Machine-learning estimates, not calculations

[ML-estimated r2SCAN] rock-salt TiC, Ge_Ti bound to a nearest-neighbour Ti vacancy: migration barrier = 4.74 eV
[surrogate r2SCAN meta-GGA] SiC [P6_3mc], vacancy-mediated vanadium diffusion on the carbon sublattice, 4H, q=+1: migration barrier = 5.22 eV
[estimated HSE06] TiO2 [I41/amd], Ta migration by the interstitial mechanism, anatase, charge +5: activation energy for migration = 2.17 eV
[ML-r2SCAN] C [Fd-3m], -2 state of S interstitial, diamond-cubic: migration enthalpy = 3.98 eV
[surrogate r2SCAN] ZrSiO4, C on O moving with a neighbouring V_O carrying total charge -2, zircon-type: migration barrier = 3.9 eV
[surrogate HSE06] HfO2 [P21/c], Y hopping via vacancies, monoclinic, on Hf's site, paired with a vacancy of Hf, charge -5: migration barrier = 2.91 eV
[ML-predicted HSE06] Sc2O3 [Ia-3], +5 state of Sb_int, bixbyite: migration energy = 2.44 eV
[ML-predicted HSE06] In2O3 [Ia-3], interstitial W atoms carrying total charge +2, bixbyite: migration barrier = 1.86 eV
[ML-r2SCAN] Ge, Fe_Ge bound to a nearest-neighbour Ge vacancy in the 0 charge state, diamond-cubic: hopping barrier for long-range diffusion = 1.02 eV
[surrogate r2SCAN] CoSi2, Hf_Si bound to a nearest-neighbour Si vacancy, fluorite-type: energy barrier for diffusion (excluding formation) = 2.29 eV
[surrogate r2SCAN] rock-salt MgO, vacancy-assisted Nb on Mg sites (with V_Mg), q = +1: long-range migration barrier = 3.57 eV
[surrogate r2SCAN] Hf0.5Zr0.5O2 in hafnia's polar orthorhombic form, with Hf and Zr in alternate (001) planes, Fe_i in the 0 charge state: diffusion barrier = 1.11 eV